# Estimates from a network trained on simulations (not calculations)

## a-Se0.6Sn0.37Te0.03
ML-r²SCAN+rVV10 results
remark: a learned potential made the glass
energy of formation: -0.27 eV atom⁻¹